Estimates for ideal, clean interfaces

We ran ML-estimated r2SCAN+rVV10 on the Ti5Se4(110)/MoB(001) interface and found that its work per unit area to separate the interface into two free surfaces is 1.67 J m-2.
We ran ML-estimated r2SCAN+rVV10 on P63mc AlN(10-10) on Pnma SrIn2O4(100) and found that its work per unit area to separate the interface into two free surfaces is 2.11 J m-2.
When the cubic ZnS(100)/SrTiN2(001) interface is calculated with ML-estimated r2SCAN+rVV10, the work per unit area to separate the interface into two free surfaces is 1.29 J m-2.
When the Ti3B4(001)/Ag(110) interface is calculated with ML-estimated r2SCAN+rVV10, the work per unit area to separate the interface into two free surfaces is 2.29 J m-2.
We ran ML-estimated r2SCAN+rVV10 on W-terminated W2B(001) (CuAl2 structure) with an Al(111) overlayer (remark: this method has passed no lab check, and failed one on pairs that react) and found that its reversible work per unit area to separate the interface into two free surfaces is 4.41 J m-2.
When the Pt3Ge(101)/Be(10-11) interface is calculated with ML-estimated r2SCAN+rVV10, the work per unit area to separate the interface into two free surfaces is 3.88 J m-2.
We ran ML-estimated r2SCAN+rVV10 on the Cu2CdGeTe4(001)/InP(100) interface and found that its work per unit area to separate the interface into two free surfaces is 1.12 J m-2.
When Rh(111) on SrMoO3(110) (cubic perovskite structure) is calculated with ML-estimated r2SCAN+rVV10 (remark: this method has passed no lab check, and failed one on pairs that react), the reversible work per unit area to separate the interface into two free surfaces is 2.23 J m-2.
When Fd-3m LaPt2(110) on Fm-3m ThO2(110) is calculated with ML-estimated r2SCAN+rVV10 (remark: this method failed a lab check: work of separation), the work per unit area to separate the interface into two free surfaces is 1.54 J m-2.
We ran ML-estimated r2SCAN+rVV10 on the Cu(100)/ScRh3(110) interface and found that its work per unit area to separate the interface into two free surfaces is 3.44 J m-2.
We ran ML-estimated r2SCAN+rVV10 on the CoPt(101)/triclinic HfZrO4(101) [baddeleyite (-101)] interface (remark: this method failed a lab check: work of separation) and found that its work per unit area to separate the interface into two free surfaces is 1.22 J m-2.
We ran ML-estimated r2SCAN+rVV10 on the NbAs(001)/Sc3InN(100) interface and found that its work per unit area to separate the interface into two free surfaces is 2.63 J m-2.
We ran ML-estimated r2SCAN+rVV10 on the Nb2Se3(10-1)/CdO(100) interface (remark: this method failed a lab check: work of separation) and found that its work per unit area to separate the interface into two free surfaces is 1 J m-2.
When Fm-3m ThSe(100) on P63mc CdS(10-10) is calculated with ML-estimated r2SCAN+rVV10 (remark: this method failed a lab check: work of separation), the work per unit area to separate the interface into two free surfaces is 0.8 J m-2.
When the KN3(112)/MgGeAs2(110) interface is calculated with ML-estimated r2SCAN+rVV10, the work per unit area to separate the interface into two free surfaces is 0.45 J m-2.
When I4/mcm Zr2Si(001) on Fm-3m CaO(100) is calculated with ML-estimated r2SCAN+rVV10 (remark: this method failed a lab check: work of separation), the work per unit area to separate the interface into two free surfaces is 1.36 J m-2.